Values estimated by a neural network for real and hypothetical materials.

We ran ML-r2SCAN+rVV10 with HSE06 band edges on Rh(001) on BaO(001) (rock salt structure) and found that its n-type SBH is 1.45 eV. When rock salt-type LiF(110) with a Tl(0001) overlayer is calculated with ML-r2SCAN+rVV10 with HSE06 band edges, the n-type SBH is 5.68 eV. When β-NaFeO2-type LiGaO2(100) with a Cu(001) overlayer is calculated with ML-r2SCAN+rVV10 with HSE06 band edges, the n-type SBH is 1.84 eV. We ran ML-r2SCAN+rVV10 with HSE06 band edges on X1 oxyorthosilicate-type La2SiO5(100) with a Pt3Sn(111) overlayer and found that its n-type SBH is 3.40 eV. When Re(0001) on Si2N2O(110) (sinoite structure) is calculated with ML-r2SCAN+rVV10 with HSE06 band edges, the n-type SBH is 4.09 eV. We ran ML-r2SCAN+rVV10 with HSE06 band edges on cubic perovskite-type KMgF3(110) with a Fe(110) overlayer and found that its n-type SBH is 3.24 eV. When Sb(0001) on Sn-ended SrSnO3(010) (orthorhombic perovskite structure) is calculated with ML-r2SCAN+rVV10 with HSE06 band edges, the n-type SBH is 1.05 eV. We ran ML-r2SCAN+rVV10 with HSE06 band edges on ZrO2(−111) (baddeleyite type) with a Bi(0001) overlayer and found that its n-type SBH is 1.51 eV. When rutile-type SnO2(100) with an Ag(001) overlayer is calculated with ML-r2SCAN+rVV10 with HSE06 band edges, the n-type SBH is -0.58 eV. When monoclinic tungsten trioxide-type WO3(−101) with a TiN(001) overlayer is calculated with ML-r2SCAN+rVV10 with HSE06 band edges, the n-type SBH is -0.07 eV. When B-type pentoxide-type Ta2O5(111) with a NiAl(110) overlayer is calculated with ML-r2SCAN+rVV10 with HSE06 band edges, the n-type SBH is 0.85 eV. We ran ML-r2SCAN+rVV10 with HSE06 band edges on wolframite-type MgWO4(010) with a Ni(111) overlayer and found that its n-type SBH is 0.80 eV.